In place of calculations or measurements, all entries below give a machine-learned model's estimate of what the named method would yield. Some random noise has been added.

Turning to a vacant site bordered by one Zn and three Sb in substitutional positions in Si, the surrogate HSE06 total binding energy (neutral cluster relative to all its separate neutral parts, positive if bound) amounts to about 6.9 eV.
Evaluating the neutral-interstitial binding energy for an interstitial O atom attached to the dopant-decorated vacancy Te4V in silicon with surrogate HSE06 gives 0.89 eV.
For an interface holding an amount of B equivalent to 0.80 ML between Cd(0001) and polar orthorhombic hafnia-type HfO2(110) (remark: not checked against measurements), the surrogate r2SCAN work of separation after relaxation is 1.04 J/m².
The surrogate HSE06 number for the binding energy (drop in energy from two distant neutral defects to one neutral pair) of the V_In defect paired with substitutional Mn on the In site at nearest-neighbour distance in In2O3 (Ia-3) is 2.0 eV.
Property: segregation energy per atom (most stable interface position minus a position inside the semiconductor); system: S on the Si sublattice at the plane of contact between NiGe and SiGe(001) (remark: an idealized interface); surrogate r2SCAN value: -2.36 eV.
System: the Ti_i defect paired with one Pd atom in an interstitial position at nearest-neighbour distance in Ge (Fd-3m); functional: surrogate HSE06; neutral binding energy (referenced to the two isolated neutral defects, positive if pairing is favoured): about 1.64 eV.
Surrogate r2SCAN | an extra F atom between lattice sites at the plane of contact between Er and Si(001) (remark: an idealized interface) | dopant segregation energy (best interface site relative to the semiconductor interior, negative if the interface is preferred) | -4.6 eV
At the surrogate HSE06 level, the pair dissociation energy (energy needed to split the neutral pair into isolated neutral defects) for As occupying one Ge site as a nearest neighbour of a single W interstitial in germanium is 0.4 eV.
The surrogate HSE06 prediction for the binding energy (neutral pair relative to its separate neutral parts, positive if bound) of Hf on a host lattice site paired with a single Au interstitial at nearest-neighbour distance in silicon is about 3.0 eV.
Modelling the N-on-Ge substitution at the junction of PdH and Ge(110) (remark: an idealized interface) with surrogate r2SCAN, one finds that the segregation energy is -1.21 eV.
Evaluating the relaxed work of separation for the interface between Cr(110) and rock salt-type MgO(110) containing N at 0.25 monolayer coverage (remark: not checked against measurements) with surrogate r2SCAN gives about 1.7 J/m².
Method: surrogate HSE06; property: defect binding energy (pair and separate parts all uncharged, positive means bound); structure: the nearest-neighbour configuration of a vacancy left by a missing C atom and the Zn_C substitutional defect in diamond; value: 7.2 eV.
Note that the surrogate r2SCAN+rVV10 separation energy per unit area (after relaxation, impurity kept on the side that minimizes the energy) for the interface between NiAl(110) and aluminium diboride-type YB2(10-11) containing H at 12.7 atoms per nm² (remark: this method has passed no lab check, and failed one on pairs that react) is 0.98 J/m2.
The pairwise binding energy for the S_Te substitutional defect next to Ag at a site normally held by Zn in ZnTe (F-43m) (remark: all defects neutral), according to surrogate HSE06, is 0.29 eV.
[surrogate HSE06] The defect-pair binding energy (all species neutral, positive for attraction) for substitutional Sc on the In site next to Li at an interstitial site in InP is 0.7 eV.
System: the 1NN complex of As substituting for Ge with a single Zn interstitial in SiGe, ordered as zinc blende (the real alloy is random); functional: surrogate HSE06; neutral-state binding energy: about 0.7 eV.
Based on surrogate r2SCAN, the segregation energy (best interface site versus semiconductor bulk, negative values favour pile-up) for a single Bi atom replacing Si at the junction of ScZn and Si(001) (remark: an idealized interface) is estimated at about -1.8 eV.
This section concerns a complex of the O interstitial and a single As atom replacing In at nearest-neighbour separation in bixbyite In2O3, whose association energy (energy released on pairing, with all species neutral) in surrogate HSE06 is 0.92 eV.
